Estimates, from a fitted model

ML-estimated lattice constant a [nm]
Ag$_{2}$Sb$_{12}$F$_{7}$ (P$\bar{6}$): 0.895
CdKH$_{3}$ (Pm$\bar{3}$m): 0.4283
LiHoEuH2O2 (I4/mmm): 0.3755
La6MoO12 (R-3): 1.029
Os4NdIn12 (Im-3): 0.915
Ga8Te (P-62m): 0.963
Li$_{2}$Ni$_{2}$W$_{3}$O$_{12}$ (P2$_{1}$3): 0.5950
TbSbO$_{4}$ (Fm$\bar{3}$m): 0.703
antimony phosphide (R3m): 0.4018
BaCeFeCu$_{0.99}$Co$_{0.01}$O$_{5.15}$ (P4/mmm): 0.3922
HoRbK$_{2}$P$_{2}$O$_{8}$ (P$\bar{3}$m1): 0.5761
Ni$_{3}$Se$_{9}$Y (R32): 0.842
Zn$_{0.9}$Fe$_{0.1}$S (P6$_{3}$mc): 0.4382
Ti1.83V1.17AlC2 (P63/mmc): 0.3023
Li2TeC2 (I4/mmm): 0.5077
Sr2CoAg2(SO)2 (I4/mmm): 0.4006
RuIn$_{2}$Al$_{2}$Ca$_{5}$IO$_{13}$ (P6$_{3}$/mmc): 0.684
LaCo0.42Ni0.58O3 (R-3c): 0.5444
MgK$_{7}$B$_{15}$Te$_{30}$Sb$_{2}$ (R32): 1.233
La2Hg17 (P63/mmc): 0.860
FeH$_{4}$N$_{2}$ (I4$_{1}$/acd): 0.890
AgBiPd2O4 (P4/nmm): 0.5689
AgSi$_{0.51}$Bi$_{0.49}$Se$_{2}$ (Fm$\bar{3}$m): 0.788
RhPdNiCuSn (Fm$\bar{3}$m): 0.4237
La5Pd4 (P41212): 0.945
Ta$_{0.04}$Nb$_{0.96}$As$_{0.95}$ (I4$_{1}$md): 0.3487
AlNiLa$_{3}$S$_{7}$ (P6$_{3}$): 1.015
Bi$_{2}$Ba$_{4}$S$_{2}$Se$_{5}$ (P4/mbm): 0.747
sodium hexachlorotitanate (P$\bar{3}$1m): 0.790
Rb1.08Cs0.92PdC2 (P-3m1): 0.5502
Sm2RhGe3 (P-62c): 0.842
CH$_{3}$O$_{7}$SmW (P4$_{1}$): 0.811